Please note that all values here are machine-learned estimates of the indicated method's results, not actual calculations or measurements. Some random noise has been added.

Method: ML-predicted HSE06; property: defect-pair binding energy; structure: the first-neighbour pair formed by Fe at a site normally held by Ge and the Mn_Si substitutional defect in SiGe (F-43m) (remark: all defects neutral); value: 1.86 eV.
Q: What is the ML-predicted HSE06 defect-pair binding energy for a complex of C substituting for Si and one Y atom in place of a host Si atom at nearest-neighbour separation in SiGe (remark: all defects neutral)? A: 0.6 eV.
The ML-predicted HSE06 total binding energy for a cluster of three Zn and one N substituted next to a vacancy in Ge (Fd-3m) (remark: all defects neutral) is 3.9 eV.
As for a vacancy whose nearest neighbours include three S in silicon, the total binding energy (energy released on assembling the neutral cluster from isolated neutral defects) with ML-predicted HSE06 comes out at 8.25 eV.
The ML-predicted HSE06 neutral binding energy (referenced to the two isolated neutral defects, positive if pairing is favoured) for Si (Fd-3m) containing the Li interstitial and one Co atom in place of a host Si atom as nearest neighbours is 1.68 eV.
Property: interstitial detachment energy (cost of moving the added interstitial far from the cluster, all species neutral); system: the dopant-decorated vacancy Ga2V in silicon after capturing the Mn interstitial; ML-predicted HSE06 value: 2.1 eV.
